Estimated by a model fitted to DFT

compound & theory & remark & work of separation [J/m²] \\
\hline
P-6m2 MoC(10-10)/Cmc2$_1$ Zn$_2$PN$_3$(100) interface & ML-predicted r²SCAN+rVV10 & this method failed a lab check: work of separation & 1.4 \\
Pm-3m ScF$_3$(110)/P6$_3$mc InN(11-20) interface & ML-predicted r²SCAN+rVV10 & - & 1.1 \\
Fm-3m LiBr(100) on Pnma LaRhO3(001) & ML-predicted r²SCAN+rVV10 & - & 1 \\
Pnma HfSi(110) on Fd-3m PrPt2(100) & ML-predicted r²SCAN+rVV10 & - & 3.2 \\
Pm-3m Cu3Au(110) on I4/mmm In(101) & ML-predicted r²SCAN+rVV10 & - & 2.2 \\
Zn(0001) on ZnGa$_2$O$_4$(001) & ML-predicted r²SCAN+rVV10 & this method failed a lab check: a work of adhesion's change between two substrates & 1.1 \\
Pm-3m LaZn(100)/Pm-3n W(111) interface & ML-predicted r²SCAN+rVV10 & - & 4.1 \\
Pnma LaScO$_3$(100)/F-43m AlP(110) interface & ML-predicted r²SCAN+rVV10 & - & 2 \\
Cu(001) on Ca-ended CaSnO3(010) (orthorhombic perovskite structure) & ML-predicted r²SCAN+rVV10 & this method failed a lab check: a work of adhesion's change between two substrates & 1.1 \\
Pm-3m YZn(100) on Fm-3m LiCl(100) & ML-predicted r²SCAN+rVV10 & this method failed a lab check: work of separation & 0.8 \\
Pnma PdSi(011)/P6/mmm SrPd$_5$(10-10) interface & ML-predicted r²SCAN+rVV10 & - & 3.6 \\
R-3m PtCoO$_2$(01-12)/Fm-3m ZrO$_2$(110) interface & ML-predicted r²SCAN+rVV10 & this method failed a lab check: work of separation & 1.5 \\
P-3m1 HfSe$_2$(0001)/Cccm SrGa$_2$Te$_4$(110) interface & ML-predicted r²SCAN+rVV10 & - & 0.2 \\
P-3m1 SiTe$_2$(0001)/Pna2$_1$ ZnSiN$_2$(100) interface & ML-predicted r²SCAN+rVV10 & this method failed a lab check: work of separation & 0.6 \\
I4/mcm TlInTe$_2$(110)/Pnma Sr$_2$Sn(001) interface & ML-predicted r²SCAN+rVV10 & - & 1.2 \\
P-3m1 Zr5Te6(11-20) on P-3m1 La2O3(0001) & ML-predicted r²SCAN+rVV10 & this method failed a lab check: work of separation & 1.6 \\